Estimates from a network trained on simulations (not calculations)

Calculations on PtZn deposited on silicon(111) with ML-r2SCAN with HSE06 band edges (remark: this method failed a lab check) yield an electron barrier of 0.69 eV.
With ML-HSE06 on a learned potential's paths, we obtain for H migration by the interstitial mechanism in Gd(HF)(BF4)2F in P21/m (charge: 1, path: the easiest) a migration barrier of 0.31 eV.